Output of a DFT surrogate (not simulated directly)

formula & space group & case & theory & remark & result \\
\hline
β-Ga$_{2}$O$_{3}$ (100) contacted by Ti$_{3}$Pt$_{5}$ & - & - & ML-r²SCAN & - & interface energy per unit area -0.41 J/m^2 \\
BeB2S4 & Fd-3m & (100) surface & ML-PBEsol & - & surface energy σ 0.44 J/m^2 \\
cadmium selenide/gallium antimonide heterostructure, pseudomorphic on AlSb(001) & - & - & ML-HSE06+SOC & this method failed a lab check & valence band offset ΔE$_{v}$ (positive if lower in GaSb) -1.41 eV \\
1L tungsten diselenide on a zirconium silicon sulfide electrode & - & - & ML-r2SCAN+rVV10 with HSE06 band edges & this method failed a lab check & electron injection barrier 1.35 eV \\
1L gallium telluride on an iridium ditelluride electrode & - & - & ML-r2SCAN+rVV10 & - & energy per unit area to separate the interface into unrelaxed slabs 0.27 J/m^2 \\
Cu$_{3}$Ga$_{5}$AlTi$_{6}$YSi$_{6}$ & #71 & (1 1 2) surface & ML-r²SCAN & - & NH$_{3}$ adsorption energy using the regularized-restored SCAN (r²SCAN) functional -1.23 eV \\
Cu$_{2}$Au$_{2}$O$_{5}$ & #12 & absolute temperature 300 K & ML-r²SCAN & - & κ$_{L}$ (isotopically pure) 13.0 W/(m·K) \\
Ca3Sc2Ga3NiPd6Pt2 & P4mm & - & ML-r²SCAN & - & shear modulus 34.5 GPa \\
amorphous Si92Y8 oxynitride with 9% N & - & - & an ML model of a learned potential & - & mass density ρ$_{m}$ 2.50 g/cc \\
Cu$_{2}$ZnV$_{4}$Se$_{4}$O$_{24}$ & #58 & - & ML-r2SCAN+U, with HSE06's ε∞ & - & static ε$_{r}$ 10.9 \\
O-terminated diamond (110) contacted by calcium monosilicide & - & - & ML-r2SCAN with HSE06 band edges & this method failed a lab check & electron injection barrier 2.20 eV \\
MgCa$_{4}$Sr$_{5}$ & #123 & (1 1 2) surface & ML-RPBE & - & E$_{ad}$ of C using RPBE 2.68 eV \\
SnGaSbO$_{6}$ & #65 & (1 3 1) surface & ML-r²SCAN & - & IP 7.56 eV \\
Hf2N2Se & P63/mmc & Nb on Hf's site & ML-HSE06 & further charges may be stable & charge-state transition level (-1/0) referenced to the VBM 1.66 eV \\
1L bismuth oxychloride on a Ti$_{3}$C$_{2}$Cl$_{2}$ electrode & - & - & ML-r2SCAN+rVV10 & - & energy per unit area to separate the interface into unrelaxed slabs 0.21 J/m^2 \\
Hg$_{14}$Ga$_{3}$TiSe$_{20}$ & #2 & - & ML-r2SCAN+rVV10 & - & predicted band gap E$_{g}$ 0.00 eV \\
amorphous Si69Al24Ti7 oxynitride with 26% N & - & - & ML-HSE06 & a learned potential made the glass & predicted bandgap energy with band tails included 3.46 eV \\
melt-quenched amorphous Ta$_{2}$O$_{5}$-Y$_{2}$O$_{3}$-TiO$_{2}$ (38.5 mol% Y$_{2}$O$_{3}$ and 7.7 mol% TiO$_{2}$, balance Ta$_{2}$O$_{5}$) & - & - & ML-r2SCAN+rVV10 & a learned potential made the glass & Young modulus 103 GPa \\
Rh$_{4}$TaY$_{2}$Ge$_{3}$ & #129 & (0 0 1) surface & ML-r²SCAN & - & work function Φ 2.98 eV \\
melt-quenched amorphous Na$_{2}$O-In$_{2}$O$_{3}$-Ta$_{2}$O$_{5}$-WO$_{3}$ (31.5 mol% In$_{2}$O$_{3}$, 19.8 mol% WO$_{3}$ and 14.4 mol% Ta$_{2}$O$_{5}$, balance Na$_{2}$O) & - & - & ML-r2SCAN+rVV10 & a learned potential made the glass & material density 6.00 g/cc \\
melt-quenched amorphous SiO$_{2}$-B$_{2}$O$_{3}$-Ta$_{2}$O$_{5}$ (27 mol% B$_{2}$O$_{3}$ and 4.6 mol% Ta$_{2}$O$_{5}$, balance SiO$_{2}$) & - & - & ML-r2SCAN with HSE06's shift & a learned potential made the glass; this method failed a lab check & predicted E$_{Tauc}$ 6.16 eV \\
SbPtSi2 & Pnma & - & ML-r²SCAN & - & electrical resistivity at 300 K 35.8 μΩ-cm \\
Sb(0001) on V2O5(001) (shcherbinaite structure) & - & - & ML-r2SCAN+rVV10 with HSE06 band edges & - & electron injection barrier 0.54 eV \\
InAlN2 & Pmc21 & N migration by the vacancy mechanism, charge: -3, path: the easiest & ML-r2SCAN on a learned potential's paths & - & migration energy 2.07 eV \\